## a-Al0.63Ta0.2La0.09Si0.08O1.74
an ML model of a learned potential results
density: 4.53 g cm⁻³

## a-Ge0.09Te0.09Se0.82
an ML model of a learned potential results
density: 4.24 g cm⁻³

## a-SiSrMgOxNy (Si:Sr:Mg = 66:26:8, O:N = 66:34)
an ML model of a learned potential results
density: 3.23 g cm⁻³

## amorphous Al45Si29Sr26 oxynitride with 39% N
an ML model of a learned potential results
density: 3.39 g cm⁻³

## amorphous Se11Si18Te71
an ML model of a learned potential results
density: 4.78 g cm⁻³

## amorphous Ga62Al33Ti5 oxynitride with 19% N
an ML model of a learned potential results
density: 3.92 g cm⁻³

## a-Si0.97Sr0.03O1.97
an ML model of a learned potential results
density: 2.25 g cm⁻³

## amorphous Si52La29Y19 oxide
an ML model of a learned potential results
density: 4.19 g cm⁻³

## a-Al0.5La0.37Si0.09Ti0.04O1.565
an ML model of a learned potential results
density: 4.34 g cm⁻³

## a-TiTaOxNy (Ti:Ta = 66:34, O:N = 89:11)
an ML model of a learned potential results
density: 5.44 g cm⁻³

## a-Ge0.24As0.05Sb0.16Se0.55
an ML model of a learned potential results
density: 4.66 g cm⁻³

## a-Ge0.05Si0.15Te0.8
an ML model of a learned potential results
density: 5.00 g cm⁻³

## amorphous Si91Mg9 oxynitride with 21% N
an ML model of a learned potential results
density: 2.47 g cm⁻³

## a-Ga0.27Se0.73
an ML model of a learned potential results
density: 4.43 g cm⁻³

## a-Ge0.1Si0.11Sb0.06Se0.44S0.29
an ML model of a learned potential results
density: 3.26 g cm⁻³

## amorphous Mg43Si34Al23 oxide
an ML model of a learned potential results
density: 2.69 g cm⁻³